Properties predicted by machine learning for materials that may not exist

[ML-hybrid DFT (HSE06)] Li₂MgSiS₄ [I4̄]: estimated band gap = 4.45 eV
[ML-DFT (r2SCAN)] Y3TcO7 [Amm2], neutral Tc vacancy, Tc-rich: defect formation energy = 6.66 eV
[ML-r2SCAN on a learned potential's paths] Ti₆NbPd₅ [Immm], niobium interstitial migration, path: the easiest: migration barrier = 0.38 eV
[ML-DFT (r2SCAN)] Ti₄NbC₄N [I4/m]: estimated band gap = 0.00 eV
[ML-DFT (r2SCAN)] BaCuGaP2 [P21/c] (remark: without LO-TO splitting): top optical phonon = 327 cm⁻¹
[ML-r2SCAN+rVV10] amorphous Mo55N45 oxynitride with 50% N (remark: a learned potential made the glass): formation energy = -1.19 eV/atom
[ML-DFT (r2SCAN)] Na₂PbHgF₈ [P2/m]: estimated band gap = 2.60 eV
[ML-DFT (r2SCAN)] amorphous Zr79Ta21 (remark: a learned potential made the glass): density = 8.24 g/cm³
[ML-DFT (r2SCAN)] Y6RuFe5 [Cmmm], (021) surface: work function = 2.94 eV
[ML-DFT (r2SCAN)] Na2ThAs2 [P-3m1]: hole mass = 1.01 m_e
[ML-DFT (r2SCAN)] Sm2Zn3Ag9Rh [P3m1] (remark: 4f levels left out): estimated band gap = 0.00 eV
[ML-DFT (r2SCAN)] Mg4AuBi [Pmc21]: bulk modulus = 49.3 GPa
[ML-r2SCAN with HSE06 band edges] Cu₃Se₂/GaN(0001) metal-semiconductor junction (remark: this method failed a lab check): electron barrier = 0.52 eV
[ML-r2SCAN+rVV10] Mg₂NiCl₆ [P3̄1m], (0001) surface: ionization potential = 7.86 eV
[ML-DFT (r2SCAN)] Sr₁₀Y₉In₆Co₃Ni₆ [P4/nmm]: plasma frequency = 1.68 eV
[an ML model of a dielectric-dependent hybrid+SOC] LaGa₀.₂₅Sc₀.₇₅O₃–NaSbO₃ heterointerface (substrate: Ba₀.₅Sr₀.₅TiO₃(001)) (remark: this method failed a lab check): hole barrier from the first layer into the second = 0.64 eV